Estimates, from a fitted model

For each compound: ML-estimated bandgap [eV]; ML-estimated high-frequency dielectric constant; ML-estimated formation enthalpy [eV per atom]; ML-estimated incompressibility [GPa]
Ta₃Cl₈: 1.24 5.8 -1.4 26
tetragonal Sr₂ZnO₂K₂Se₂ (I4/mmm): 3.00 4.04 -2.0 44
BaBiSe0.04Te2.96: 0.33 17.5 -0.9 32
RbIn₆HgAs₃Se₆: 1.22 7.6 -0.56 30
CuN₂: 2.42 8.0 0.54 70
Ca2Zn0.9Mg0.1TeO6: 4.34 3.60 -2.4 140
Ge₀.₉₂₀₅Pd₀.₀₄₈₅Ga₀.₀₂₆Mo₀.₀₀₅O₂: 3.82 3.26 -1.9 90
K2Ga2AgTe6In: 1.23 7.2 -0.65 21
CoTi₀.₀₄Re₁.₉₆O₈: 2.61 3.80 -1.6 35
Se(ZnSb)₂: 0.83 11.8 -0.36 53
Cs₄Ho₂ZnCl₁₂: 6.53 2.82 -2.4 20
Sn0.8Si0.2Se2 (P-3m1): 1.31 8.4 -0.44 30
CaH₈C₂O₂N₄Br₂: 5.25 2.71 -0.78 18
Zn₀.₇₆Cd₂.₂₄P₂: 0.85 13.2 -0.25 65
In₀.₇Ga₀.₃Sb: 0.27 15.1 -0.15 50
In₀.₄₈Ga₀.₅₂N: 1.86 5.8 -0.39 160